Machine-learning estimates, not calculations

[ML-HSE06] monoclinic HfO2, La_Hf-Hf_i complex (remark: shallow levels aren't counted): CBM-referenced depth of ε(+3/+2) = 2 eV
[ML-estimated HSE06] 4H-SiC, Al-on-C substitution directly beside Mn at an interstitial site (remark: shallow levels aren't counted): depth of the +2/+1 level below the CBM = 2.07 eV